Approximate values: calculated results with some random noise added.

In the case of Ta interstitial migration in rutile germanium dioxide (charge state +3), the upper bound on the migration barrier (in all three dimensions) from approximate DFT (r2SCAN) is 2.6 eV.
Entry for a Σ5(310) CSL boundary in W decorated with O at interstice no. 1: approximate r2SCAN (Ansatz, on a learned potential's structure, grain ang: 16, mesh ang: 40, relaxed ang: 11) segregation energy per defect = -3.49 eV.
Applied to monolayer WSe2 contacted by Au(110) (remark: this method failed a lab check: a barrier's change between two contacts, against spectra), approximate r2SCAN+rVV10 with HSE06 band edges gives the hole barrier as about 1.0 eV.
Turning to vacancy-mediated In diffusion on the Rh sublattice in fcc rhodium, the approximate DFT (r2SCAN) activation energy of diffusion amounts to about 3.43 eV.
We consider Zn on In's site next to interstitial H in zinc-blende InP (F-43m), for which the approximate hybrid DFT (HSE06) binding energy (positive if they attract) (Zn_In(-1) + H_i(+1) → Zn_In–H_i(0)) is about 1.0 eV.
The approximate hybrid DFT (HSE06) prediction for the metastable transition level above valence band (-1/-2) of the C-Si pair (C_O–Si_Zr) in monoclinic zirconia (P2_1/c, #14) is about 3.4 eV.
